ML estimates for materials that may not exist (not first-principles results)

When the barium aluminum telluride Ba2Al2Te5 (Aea2) is calculated with ML-r2SCAN, the mean lattice thermal conductivity with one isotope of each element at 300 K by the Boltzmann equation in r2SCAN is 0.55 W/(m K).

When the tin silicide SnSi7 (P-43m) (300 K) is calculated with ML-r2SCAN, the isotopically pure lattice thermal conductivity is 47 W/(m K).

We ran ML-r2SCAN on CdZnGe2P4 (P2_12_12) (temperature: 300) and found that its mean lattice thermal conductivity with one isotope of each element at 300 K by the Boltzmann equation in r2SCAN is 17.4 W/(m K).

When the calcium silver gallium oxide Ca2AgGaO4 (P2_13) (300 K) is calculated with ML-r2SCAN, the isotopically pure lattice thermal conductivity is 2.18 W/(m K).